Approximate values: calculated results with some random noise added.

Checked the approximate r²SCAN relative energy of the most stable configuration found at 5.28 Å separation (q = 0, closest pair set to zero) for Ta at the W position paired with Cl at the Se position (Ta_W–Cl_Se) in 2H-tungsten diselenide (No. 194) and got about 0.4 eV.
Turning to Si at the Hf position paired with C at the O position (Si_Hf–C_O) in ordered Hf0.5Zr0.5O2 (No. 7, ordered alloy phase), the approximate HSE06 (4+/2+) defect level above the top of the valence band amounts to about 3.8 eV.
The approximate HSE06 result for the (-/2-) defect level below the bottom of the conduction band of Zn on Si's site next to a vacancy of Si in diamond cubic Si (Fd-3m) is -0.53 eV.
Approximate r²SCAN puts the interfacial segregation energy (Si bulk reference) for the Si0.75Ge0.25/Si(001) heterojunction with Cu incorporated interstitially at the interface (0.84×10¹⁴/cm²) (remark: the alloy is an ordered stand-in) at -0.03 eV.
Approximate PBE0 predicts the binding energy E_b ((F_O–F_O)^{2+} formed from F_O^{+} + F_O^{+}, positive means attraction) for F at the O position paired with F at the O position (F_O–F_O) in hafnium silicate (No. 141) to be about 0.03 eV.
Estimated ideal work of separation for cubic TiIr3(100) on top of cubic TiPtSn(100) (remark: this method failed a lab check: work of separation) (approximate r2SCAN+rVV10): about 3.70 J/m2.
Approximate HSE06 with spin–orbit coupling | the AlAs0.8125Sb0.1875/Al0.3125Ga0.6875As0.8125Sb0.1875 heterojunction, coherently strained to (001)-oriented InP | VBM of AlAs0.8125Sb0.1875 relative to Al0.3125Ga0.6875As0.8125Sb0.1875 | about -0.37 eV
Approximate HSE06 metastable (-/2-) defect level below the bottom of the conduction band for the H interstitial paired with a F self-interstitial (H_i–F_i) in calcium fluoride (No. 225): about 3.15 eV.
With exchange and correlation described by approximate r²SCAN, the segregation energy E_seg from the GaN interior for Be in place of Al or Ga at the interface of Al0.25Ga0.75N on GaN(0001) (0.95×10¹⁴ per cm²) is -0.03 eV.
The short answer is that the approximate r²SCAN relative energy ΔE (Si site, Si atomic layer 6, main interface site = 0) for In incorporated on Ge or Si sites at the boundary between the Ge layer and the underlying Si(001) (1.69×10¹⁴/cm²) is about 0.54 eV.
For reference, the approximate HSE06 maximum saddle-point energy of jumps in which the solute moves for In migration by the vacancy mechanism in La2O3 (P-3m1, hexagonal, on La's site, paired with a vacancy of La, charge -3) is about 1.32 eV.
The entry for interfacial P-site Bi in the In0.5Al0.5P/In0.5Ga0.5P(001) heterostructure (1.55×10¹⁴/cm²) records the approximate HSE06 segregation energy E_seg from the In0.5Al0.5P interior as -0.21 eV.
Approximate r²SCAN predicts the segregation energy E_seg from the In0.5Ga0.5As interior for an interfacial Mg impurity occupying the Al, Ga or In site in the In0.5Al0.5As-on-In0.5Ga0.5As(001) heterostructure (0.72×10¹⁴/cm²) to be about 0.0 eV.
The approximate r2SCAN with HSE06 band edges functional places the n-type Schottky barrier height for YAu in contact with ZnO(10-10) (remark: this method failed its lab check) at 0.06 eV.
In this work, the migration barrier along [0 0 1] for Br migration by the interstitial mechanism in Si3N4 (P63/m, β-phase, charge -1) at the approximate r²SCAN level is about 0.4 eV.
